Machine-learning estimates, not calculations

o-HfO2 [Pca21], nearest-neighbor pair of an yttrium atom occupying a hafnium site and calcium at a hafnium site; ML-estimated HSE06; defect-pair binding energy for Ca_Hf(0) + Y_Hf(0) → Ca_Hf–Y_Hf(0): 0.61 eV